According to ML-r²SCAN, amorphous Hf57Al21Ge14La8 oxide (remark: a learned potential made the glass) has a static dielectric constant of 15.8.
At the ML-r²SCAN level, melt-quenched amorphous 52.7Sc2O3–22.9ZrO2–19.8HfO2–4.6SiO2 (mol%) (remark: a learned potential made the glass) shows a static dielectric constant of 20.6.
According to ML-r²SCAN, amorphous Si58Al29Co13 oxide (remark: a learned potential made the glass) has a static dielectric constant of 5.32.
At the ML-r²SCAN level, amorphous Si49C40N11 at 2.301 g/cm³ (remark: a learned potential made the glass) shows a static dielectric constant of 10.8.
At the ML-r²SCAN level, amorphous As92Mg8 oxide (remark: a learned potential made the glass) shows a static dielectric constant of 8.6.
At the ML-r²SCAN level, Sn21.1Si17.3O31.4N30.2 glass (remark: a learned potential made the glass) shows a static dielectric constant of 15.6.
According to ML-r²SCAN, melt-quenched amorphous Zr17Te83 (remark: a learned potential made the glass) has a static dielectric constant of 29.6.
According to ML-r²SCAN, melt-quenched amorphous 46La2O3–54SiO2 (mol%) (remark: a learned potential made the glass) has a static dielectric constant of 17.3.
At the ML-r²SCAN level, melt-quenched amorphous Si0.88Mg0.12O1.487N0.262 (remark: a learned potential made the glass) shows a static dielectric constant of 5.15.
According to ML-r²SCAN, melt-quenched amorphous 41.5In2O3–21.1Ga2O3–37.4ZnO (mol%) (remark: a learned potential made the glass) has a static dielectric constant of 14.5.
According to ML-r²SCAN, amorphous Zr72Ba19Al9 oxide (remark: a learned potential made the glass) has a static dielectric constant of 19.4.
At the ML-r²SCAN level, melt-quenched amorphous 90.7TeO2–9.3Y2O3 (mol%) (remark: a learned potential made the glass) shows a static dielectric constant of 19.5.
According to ML-r²SCAN, melt-quenched amorphous Si0.77Al0.17B0.06O1.325N0.374 (remark: a learned potential made the glass) has a static dielectric constant of 5.19.
According to ML-r²SCAN, melt-quenched amorphous 59.7WO3–29.8TiO2–10.5Nb2O5 (mol%) (remark: a learned potential made the glass) has a static dielectric constant of 15.3.
According to ML-r²SCAN, melt-quenched amorphous 60Nb2O5–40Ta2O5 (mol%) (remark: a learned potential made the glass) has a static dielectric constant of 22.0.
According to ML-r²SCAN, melt-quenched amorphous 44.7ZnO–43.6TiO2–11.7Li2O (mol%) (remark: a learned potential made the glass) has a static dielectric constant of 19.0.
At the ML-r²SCAN level, melt-quenched amorphous H55C36B9 (mass density 2.179 g cm⁻³) (remark: a learned potential made the glass) shows a static dielectric constant of 6.03.
According to ML-r²SCAN, melt-quenched amorphous 55.1HfO2–18.1Y2O3–18.1P2O5–8.7Al2O3 (mol%) (remark: a learned potential made the glass) has a static dielectric constant of 12.5.
At the ML-r²SCAN level, melt-quenched amorphous Si0.67Ti0.17Al0.16O1.28N0.427 (remark: a learned potential made the glass) shows a static dielectric constant of 7.42.
According to ML-r²SCAN, melt-quenched amorphous 54ZnO–32PbO–14TiO2 (mol%) (remark: a learned potential made the glass) has a static dielectric constant of 18.3.
According to ML-r²SCAN, amorphous La64Hf22Ti14 oxide (remark: a learned potential made the glass) has a static dielectric constant of 24.1.
At the ML-r²SCAN level, melt-quenched amorphous 32.6B2O3–29.8HfO2–28.4TiO2–9.2La2O3 (mol%) (remark: a learned potential made the glass) shows a static dielectric constant of 13.4.
At the ML-r²SCAN level, amorphous Ba56Si31C13 oxide (remark: a learned potential made the glass) shows a static dielectric constant of 11.9.
At the ML-r²SCAN level, melt-quenched amorphous Ga34Si13Te38S15 (remark: a learned potential made the glass) shows a static dielectric constant of 13.0.
At the ML-r²SCAN level, melt-quenched amorphous 48.3SiO2–36.8TiO2–14.9B2O3 (mol%) (remark: a learned potential made the glass) shows a static dielectric constant of 6.71.
At the ML-r²SCAN level, melt-quenched amorphous 58HfO2–42TiO2 (mol%) (remark: a learned potential made the glass) shows a static dielectric constant of 22.8.
According to ML-r²SCAN, amorphous Zn79Si11As10 oxide (remark: a learned potential made the glass) has a static dielectric constant of 11.1.
At the ML-r²SCAN level, amorphous Ga48Zn38Ta14 oxide (remark: a learned potential made the glass) shows a static dielectric constant of 13.3.
At the ML-r²SCAN level, melt-quenched amorphous 98SiO2–2WO3 (mol%) (remark: a learned potential made the glass) shows a static dielectric constant of 3.76.
At the ML-r²SCAN level, melt-quenched amorphous 73.4SnO2–26.6Al2O3 (mol%) (remark: a learned potential made the glass) shows a static dielectric constant of 12.5.
According to ML-r²SCAN, amorphous Ti42Nb32Ta26 oxide (remark: a learned potential made the glass) has a static dielectric constant of 24.9.
At the ML-r²SCAN level, melt-quenched amorphous 68ZnO–32HfO2 (mol%) (remark: a learned potential made the glass) shows a static dielectric constant of 15.7.